Compound	Space group	Case	Method	Heat-capacity-weighted anharmonic phonon linewidth as a percentage of frequency
Mg14Mn11CoBiO29	#2	evaluated at temperature T = 300 K	ML-r2SCAN+U	2.48
Cs4Ti3InO9	#19	evaluated at temperature T = 300 K	ML-r²SCAN	4.73
CoKO3	#2	evaluated at temperature T = 300 K	ML-r2SCAN+U	4.52
Ca3Mo3P4N2O3	#1	evaluated at temperature T = 300 K	ML-r²SCAN	1.68
GaAlSiO4	P63	at 300 K	ML-r²SCAN	3.53
Ni2P2O7	#14	evaluated at temperature T = 300 K	ML-r²SCAN	2.38
BiVSiO6	#15	evaluated at temperature T = 300 K	ML-r2SCAN+U	3.56
ZnIn4TeAs4	Cc	at 300 K	ML-r²SCAN	1.12